# Predictions of a model fitted to DFT for materials that may not exist (not simulated directly)

Calculations on Mg (0001) deposited on B-terminated aluminium diboride-structured HfB₂ (0001) with ML-r2SCAN+rVV10 (remark: this method failed a lab check) yield a separation work of 3.74 J m-2. With ML-r2SCAN+rVV10, we obtain for TiN (001) deposited on BaO-terminated cubic perovskite-structured BaZrO₃ (001) (remark: this method failed a lab check) a separation work of 0.66 J m-2. Calculations on Sr(001) on MoO2(−101) (tugarinovite structure) with ML-r2SCAN+rVV10 (remark: this method failed a lab check) yield a separation work of 2.05 J m-2. With ML-r2SCAN+rVV10, we obtain for RuAl (110) deposited on thortveitite-structured Y₂Si₂O₇ (110) (remark: this method failed a lab check) a separation work of 1.10 J m-2. With ML-r2SCAN+rVV10, we obtain for Al(001) on C(110) (diamond structure) (remark: this method failed a lab check) a separation work of 4.03 J m-2. Calculations on Ti (0001) deposited on scheelite-structured PbWO₄ (001) with ML-r2SCAN+rVV10 (remark: this method failed a lab check) yield a separation work of 3.05 J m-2. Calculations on CuPd (110) deposited on HfO₂ (110) (polar orthorhombic hafnia type) with ML-r2SCAN+rVV10 (remark: this method failed a lab check) yield a separation work of 1.65 J m-2. With ML-r2SCAN+rVV10, we obtain for CuPd (110) deposited on Ta-terminated 211 MAX-structured Ta₂AlC (0001) (remark: this method failed a lab check) a separation work of 4.96 J m-2.